Machine-learning estimates for materials that may not exist

β-AlGaO₃/β-Al₀.₇₅In₀.₅Ga₀.₇₅O₃ (substrate: β-AlGaO₃(−201)) by an ML model of a dielectric-dependent hybrid with spin–orbit coupling (remark: this method failed a lab check) → hole barrier from β-AlGaO₃ into β-Al₀.₇₅In₀.₅Ga₀.₇₅O₃ -0.58 eV
SrSnₓGe₁₋ₓO₃ (x = 0.75)/CaSnO₃ (substrate: KTaO₃(001)) by an ML model of a dielectric-dependent hybrid with spin–orbit coupling (remark: this method failed a lab check) → hole barrier from SrSn₀.₇₅Ge₀.₂₅O₃ into CaSnO₃ 0.29 eV
β-Al₀.₂₅In₀.₂₅Ga₁.₅O₃/β-(AlₓGa₁₋ₓ)₂O₃ (x = 0.375) (substrate: β-In₀.₂₅Ga₁.₇₅O₃(−201)) by an ML model of a dielectric-dependent hybrid with spin–orbit coupling (remark: this method failed a lab check) → hole barrier from β-Al₀.₂₅In₀.₂₅Ga₁.₅O₃ into β-Al₀.₇₅Ga₁.₂₅O₃ 0.15 eV
BaHfₓTi₁₋ₓO₃ (x = 0.75)/Ba₀.₅Pb₀.₅Hf₀.₂₅Sn₀.₇₅O₃ (substrate: BaSn₀.₇₅Ge₀.₂₅O₃(001)) by an ML model of a dielectric-dependent hybrid with spin–orbit coupling (remark: this method failed a lab check) → hole barrier from BaHf₀.₇₅Ti₀.₂₅O₃ into Ba₀.₅Pb₀.₅Hf₀.₂₅Sn₀.₇₅O₃ -0.23 eV
SrZrₓGe₁₋ₓO₃ (x = 0.25)/SrₓPb₁₋ₓTiO₃ (x = 0.5) (substrate: YGaO₃(001)) by an ML model of a dielectric-dependent hybrid with spin–orbit coupling (remark: this method failed a lab check) → hole barrier from SrZr₀.₂₅Ge₀.₇₅O₃ into Sr₀.₅Pb₀.₅TiO₃ -1.36 eV
BiAlO₃/SrTiO₃ (substrate: NaTa₀.₅Sb₀.₅O₃(001)) by an ML model of a dielectric-dependent hybrid with spin–orbit coupling (remark: this method failed a lab check) → hole barrier from BiAlO₃ into SrTiO₃ 0.43 eV
β-Al₀.₂₅In₀.₂₅Ga₁.₅O₃/β-(AlₓGa₁₋ₓ)₂O₃ (x = 0.25) (substrate: β-In₁.₅Ga₀.₅O₃(−201)) by an ML model of a dielectric-dependent hybrid with spin–orbit coupling (remark: this method failed a lab check) → hole barrier from β-Al₀.₂₅In₀.₂₅Ga₁.₅O₃ into β-Al₀.₅Ga₁.₅O₃ 0.03 eV
β-(AlₓGa₁₋ₓ)₂O₃ (x = 0.75)/β-Al₀.₅In₀.₂₅Ga₁.₂₅O₃ (substrate: β-In₀.₂₅Ga₁.₇₅O₃(010)) by an ML model of a dielectric-dependent hybrid with spin–orbit coupling (remark: this method failed a lab check) → hole barrier from β-Al₁.₅Ga₀.₅O₃ into β-Al₀.₅In₀.₂₅Ga₁.₂₅O₃ -0.21 eV
CaSn0.25Ti0.75O3/CaSnO3 on SrZr0.25Sn0.75O3(001) by an ML model of a dielectric-dependent hybrid with spin–orbit coupling (remark: this method failed a lab check) → hole barrier from CaSn₀.₂₅Ti₀.₇₅O₃ into CaSnO₃ 0.63 eV
β-Al₁.₂₅In₀.₅Ga₀.₂₅O₃/β-Al₀.₇₅In₀.₅Ga₀.₇₅O₃ (substrate: β-Al₀.₂₅Ga₁.₇₅O₃(001)) by an ML model of a dielectric-dependent hybrid with spin–orbit coupling (remark: this method failed a lab check) → hole barrier from β-Al₁.₂₅In₀.₅Ga₀.₂₅O₃ into β-Al₀.₇₅In₀.₅Ga₀.₇₅O₃ -0.23 eV
BaTi0.5Hf0.5O3/KNbO3 on PrScO3(001) by an ML model of a dielectric-dependent hybrid with spin–orbit coupling (remark: this method failed a lab check) → hole barrier from BaTi₀.₅Hf₀.₅O₃ into KNbO₃ -0.24 eV
β-Al₀.₅In₀.₂₅Ga₁.₂₅O₃/β-(AlₓGa₁₋ₓ)₂O₃ (x = 0.25) (substrate: β-Al₁.₅In₀.₅O₃(−201)) by an ML model of a dielectric-dependent hybrid with spin–orbit coupling (remark: this method failed a lab check) → hole barrier from β-Al₀.₅In₀.₂₅Ga₁.₂₅O₃ into β-Al₀.₅Ga₁.₅O₃ 0.16 eV